Surrogate-model predictions

polar orthorhombic HfO2 [Pca21], one C atom in an interstitial position adjacent to Mo on the Hf sublattice | ML-predicted HSE06 (remark: shallow levels aren't counted) | (+2/+1) level measured from the valence band maximum 3.09 eV
4H-silicon carbide, complex formed by a vanadium atom occupying a silicon lattice site and a vanadium atom occupying a silicon lattice site | ML-predicted HSE | binding energy (positive if they attract) (vanadium_Si(-1) + vanadium_Si(-1) → vanadium_Si–vanadium_Si(-2)) -0.22 eV